Rough figures, taken from calculations and perturbed at random.

We report the approximate HSE association energy for Fermi energy at the conduction band edge (> 0 is attractive) for As on Ge's site next to As on Ge's site in rutile GeO2 (P42/mnm) as about 0.53 eV.
Applied to the arsenic-silicon pair (AsGe–SiGe) in argutite (germanium oxide), approximate HSE gives the association energy for Fermi energy at the conduction band edge (> 0 is attractive) as about 0.00 eV.
At the approximate HSE level, the association energy for C_O[+6] + Mg_Zr[−2] → (C_O-Mg_Zr)[+4] (> 0 is attractive) for the carbon-magnesium pair (CO–MgZr) in monoclinic zirconium oxide (P21/c) (remark: C_O(+6) may not be converged) is 3.51 eV.
For the vacancy-hydrogen pair (V_Al–H_i) in sapphire (aluminium oxide) (remark: the host may rearrange around v_Al–H_i(-4); v_Al–H_i(-4) may not be converged; v_Al can rearrange into a lower defect), approximate HSE gives the association energy for V_Al[−3] + H_i[−1] → (V_Al-H_i)[−4] (> 0 is attractive) as -0.76 eV.
The table lists the approximate HSE association energy for Fermi energy at the conduction band edge (> 0 is attractive) for the hafnium-titanium pair (HfIn–TiIn) in bixbyite indium sesquioxide (Ia-3) as -0.1 eV.
Using approximate r²SCAN, we find that the association energy for C_N[−1] + V_Al[−1] → (C_N-V_Al)[−2] (> 0 is attractive) for the carbon-vacancy pair (CN–VAl) in 2H-aluminium nitride (remark: C_N–v_Al can rearrange into a lower defect; v_Al can rearrange into a lower defect) is about 0.62 eV.
If you need the association energy for Fermi energy at the conduction band edge (> 0 is attractive) for the nitrogen-vacancy pair (NO–VAl) in θ-aluminium oxide (remark: N_O–v_Al(-4) may not be converged; N_O–v_Al can rearrange into a lower defect; v_Al(-3) may not be converged), approximate HSE gives about -1.6 eV.
For the association energy for Fermi energy at the conduction band edge (> 0 is attractive) for the carbon-titanium pair (CSi–TiSi) in 4H-carborundum, the approximate HSE value is about 0.6 eV.
Property: association energy for C_Al[+1] + V_O[0] → (C_Al-V_O)[+1] (> 0 is attractive); system: C on Al's site next to a vacancy of O in α-Al2O3 (R-3c) (remark: C_Al–v_O can rearrange into a lower defect); approximate r²SCAN value: 2.1 eV.
The association energy for Fermi energy at the conduction band edge (> 0 is attractive) that approximate HSE assigns to the strontium-tantalum pair (SrHf–TaHf) in hafnium dioxide (Pca21) (remark: Sr_Hf–Ta_Hf(-7) may not be converged; some electrons of Sr_Hf–Ta_Hf(-7) may be the host's own; some electrons of Ta_Hf(-5) may be the host's own; Ta_Hf(-5) may not be converged) is -0.98 eV.
